# Output of a DFT surrogate for real and hypothetical materials

| Formula | Symmetry | Theory | ΔE$_{f}$ [eV per atom] |
|---|---|---|---|
| tetragonal MnHCl | No. 129 | ML-r2SCAN+rVV10 | -0.83 |
| hexagonal Pb$_{3}$S$_{4}$ (lead sulfide) | No. 176 | ML-PBEsol | -0.37 |
| monoclinic intermetallic MnPd$_{9}$Cu$_{2}$ | No. 5 | ML-r2SCAN | -0.15 |
| triclinic Ag$_{2}$HgSiO$_{3}$S | No. 2 | ML-HSE06 | -1.07 |
| Zr2VAl3 | P4/mmm | ML-r2SCAN | -0.42 |
| orthorhombic Zr$_{3}$Cr$_{6}$In$_{5}$Ge$_{3}$P$_{3}$C$_{3}$ | No. 63 | ML-r2SCAN | -0.36 |
| tetragonal intermetallic TiIn$_{2}$Pd | No. 83 | ML-r2SCAN | -0.38 |
| hexagonal EuCoOS | No. 186 | ML-r2SCAN | -1.87 |